Surrogate-model predictions

Formula & Symmetry & System & Method & Result \\
\hline
Hf0.5Zr0.5O2 in hafnia's polar orthorhombic form, with Hf and Zr in alternate (001) planes & - & Cu interstitial with charge +2 & ML-estimated HSE06 & migration enthalpy 1.62 eV \\
wurtzite ZnO & - & Ga_int carrying total charge +1 & ML-predicted HSE06 & activation energy for migration 0.75 eV \\
GaSb & - & Sr_Ga with a neighbouring V_Ga, q = +2, zinc-blende & ML-HSE06 & migration energy 2 eV \\
Cu2O & - & interstitially diffusing Ti, q = +4, cuprite & ML-r2SCAN & long-range migration barrier 0.87 eV \\
tetragonal ZrO2 & - & -1 state of Au(i) & ML-r2SCAN & migration barrier 1.32 eV \\
SiO2 & P3221 & vacancy-mediated Br diffusion, α-quartz, on O's site, paired with a vacancy of O, charge +3 & surrogate r2SCAN & activation energy for migration 3.56 eV \\
GaAs & F-43m & vacancy-mediated Re diffusion, zinc-blende, on Ga's site, paired with a vacancy of Ga, charge +1 & ML-predicted r2SCAN & rate-limiting migration barrier 2.31 eV \\
SiC & P63mc & tantalum migration by the interstitial mechanism, 4H, charge +3 & ML-predicted HSE06 & activation energy for migration 2.05 eV \\
zinc-blende AlAs & - & diffusing W interstitials carrying total charge +1 & ML-predicted r2SCAN & migration barrier 1.26 eV \\
BN & P63/mmc & Co migration by the interstitial mechanism, hexagonal, charge 0 & ML-r2SCAN & activation energy for migration 0.16 eV \\
AlN & P63mc & interstitial Ge atoms in charge state -2, wurtzite & surrogate HSE06 & migration enthalpy 1.7 eV \\
Al2O3 & - & -4 state of Cu on Al moving with a neighbouring V_Al, θ-phase & ML-estimated HSE06 & diffusion barrier 2.27 eV \\
wurtzite BeO & - & Se on interstitial sites in the -2 charge state & ML-r2SCAN & migration barrier 2.31 eV \\
NiSi & Pnma & P_Ni–V_Ni pair, orthorhombic & estimated r2SCAN & rate-limiting migration barrier 2.1 eV \\
ZnS & F-43m & As_i in the -1 charge state, zinc-blende & ML-estimated HSE06 & energy barrier for diffusion (excluding formation) 0.82 eV \\
CdTe & F-43m & titanium hopping via vacancies, zinc-blende, on Cd's site, paired with a vacancy of Cd, charge 0 & surrogate r2SCAN & migration barrier 1.5 eV \\
Y2O3 & - & S_O with a neighbouring V_O in the 0 charge state, bixbyite & ML-predicted r2SCAN & activation energy for migration 2.95 eV \\
rutile GeO2 & - & Co interstitial in the +3 charge state & ML-HSE06 & migration barrier 2.07 eV \\
TiO2 & I41/amd & Ge_int in the 0 charge state, anatase & estimated r2SCAN & migration barrier 1.03 eV \\
Ge & Fd-3m & Ta migration by the interstitial mechanism, diamond-cubic, charge +1 & surrogate r2SCAN & long-range migration barrier 1.57 eV \\
ZnTe & F-43m & In on interstitial sites in charge state +3, zinc-blende & estimated r2SCAN & hopping barrier for long-range diffusion 1.16 eV \\
GaP & F-43m & interstitial Sb atoms in charge state -1, zinc-blende & estimated r2SCAN & migration energy 0.86 eV \\
CaF2 & - & Nb_Ca + V_Ca complex, q = -1, fluorite-type & surrogate r2SCAN & migration barrier 2.63 eV \\
BAs & - & substitutional Be on the B sublattice diffusing with a B vacancy with charge +2, zinc-blende & ML-predicted HSE06 & long-range migration barrier 3.14 eV \\